Surrogate-model predictions

WSi2(101) deposited on TiSb2(101) | ML-estimated r2SCAN+rVV10 | work of separation per unit area 2.1 J m-2